glassy C0.59La0.41 (2.270 g/cc) | ML-r²SCAN+rVV10 (remark: a learned potential made the glass) | Young's modulus 77 GPa
glassy H0.53Si0.18O0.16N0.13 (2.335 g/cc) | ML-r²SCAN+rVV10 (remark: a learned potential made the glass) | Young's modulus 93 GPa
glassy Ga0.52Zn0.27Sn0.21O1.47 | ML-r²SCAN+rVV10 (remark: a learned potential made the glass) | Young's modulus 114 GPa
amorphous B53Si29H18 at 2.037 g/cm³ | ML-r²SCAN+rVV10 (remark: a learned potential made the glass) | Young's modulus 124 GPa
amorphous Te54Ta38Si8 oxide | ML-r²SCAN+rVV10 (remark: a learned potential made the glass) | Young's modulus 62 GPa
amorphous Zr69La31 oxynitride with 47% N | ML-r²SCAN+rVV10 (remark: a learned potential made the glass) | Young's modulus 114 GPa
glassy hafnium indium oxynitride (In/(Hf+In) = 0.43, N/(N+O) = 0.54) | ML-r²SCAN+rVV10 (remark: a learned potential made the glass) | Young's modulus 131 GPa
glassy aluminum zirconium titanium oxynitride (Zr/(Al+Zr+Ti) = 0.38, Ti/(Al+Zr+Ti) = 0.23, N/(N+O) = 0.42) | ML-r²SCAN+rVV10 (remark: a learned potential made the glass) | Young's modulus 156 GPa
amorphous Te72Ti15Mg13 oxide | ML-r²SCAN+rVV10 (remark: a learned potential made the glass) | Young's modulus 52.8 GPa
glassy hafnium barium silicon lanthanum oxynitride (Ba/(Hf+Ba+Si+La) = 0.2, Si/(Hf+Ba+Si+La) = 0.18, La/(Hf+Ba+Si+La) = 0.08, N/(N+O) = 0.5) | ML-r²SCAN+rVV10 (remark: a learned potential made the glass) | Young's modulus 101 GPa
amorphous Bi54Cu36Ca10 oxide | ML-r²SCAN+rVV10 (remark: a learned potential made the glass) | Young's modulus 47.7 GPa
glassy Hf0.57Mg0.34Si0.09O1.66 | ML-r²SCAN+rVV10 (remark: a learned potential made the glass) | Young's modulus 138 GPa
glassy La0.55Y0.28Ti0.17O1.59 | ML-r²SCAN+rVV10 (remark: a learned potential made the glass) | Young's modulus 91 GPa
glassy Ba0.53Sn0.25Ga0.22O1.36 | ML-r²SCAN+rVV10 (remark: a learned potential made the glass) | Young's modulus 56 GPa
amorphous As27Ge27Te35S11 | ML-r²SCAN+rVV10 (remark: a learned potential made the glass) | Young's modulus 24.8 GPa
glassy Nb0.89Si0.06Ga0.05O2.42 | ML-r²SCAN+rVV10 (remark: a learned potential made the glass) | Young's modulus 63 GPa